Learned estimates of DFT results for possibly hypothetical materials (not first-principles results):

With ML-r2SCAN+rVV10, we obtain for a TaSe₂ contact to 1L SnO a unrelaxed work of separation of 0.25 J/m².
With ML-r2SCAN+rVV10, we obtain for monolayer WSSe (S side down) on AuIn2(111) a unrelaxed work of separation of 0.42 J/m².
With ML-r2SCAN+rVV10, we obtain for a Ta (111) contact to 1L BiOI a unrelaxed work of separation of 0.97 J/m².
Calculations on a Sc (0001) contact to 1L HfSe₂ with ML-r2SCAN+rVV10 yield a unrelaxed work of separation of 2.12 J/m².